crystal	functional	mass density [g/cm3]
amorphous Ge23S11Se57Te9	an ML model of a learned potential	3.9
amorphous Ge44Si7As7Se42	an ML model of a learned potential	4.5
amorphous As15Sb27Si6S52	an ML model of a learned potential	3.6
amorphous 53Y2O3-47Ta2O5 (mol%)	an ML model of a learned potential	6.1
amorphous Ta0.4Al0.39Ti0.21O1.153N0.568	an ML model of a learned potential	5.6
amorphous 52.8SiO2-45.7TiO2-1.5La2O3 (mol%)	an ML model of a learned potential	3.0
amorphous Ge32As14Se14Te40	an ML model of a learned potential	5.0
amorphous As28S37Se35	an ML model of a learned potential	3.5
amorphous Sb32Ge32S36	an ML model of a learned potential	4.5
amorphous Ta0.62Si0.21Y0.17O1.113N0.742	an ML model of a learned potential	6.1
amorphous Si55La39Ti6 oxide	an ML model of a learned potential	4.1
amorphous Al14.8Si13.7Ta4.4Y3.7O58.4N5.1	an ML model of a learned potential	3.6
amorphous Ta50Si28Y22 oxynitride with 29% N	an ML model of a learned potential	6.1
amorphous Si59Mg20Y13Ta8 oxide	an ML model of a learned potential	3.3
amorphous Sb31Si5Se54Te10	an ML model of a learned potential	5.0
amorphous Sb72Se28	an ML model of a learned potential	5.8
amorphous Si21As16Ge8S40Te15	an ML model of a learned potential	2.9
amorphous Sb14As12Se74	an ML model of a learned potential	4.6
amorphous Ge31As23Se46	an ML model of a learned potential	4.4
amorphous As41S59	an ML model of a learned potential	3.0
amorphous Al43Y29Ga28 oxide	an ML model of a learned potential	4.0
amorphous Si65Ta23Y12 oxynitride with 18% N	an ML model of a learned potential	4.0
amorphous Si0.83Mg0.17O0.934N0.597	an ML model of a learned potential	2.7
amorphous Ge31Ga6Si3S55Te5	an ML model of a learned potential	3.2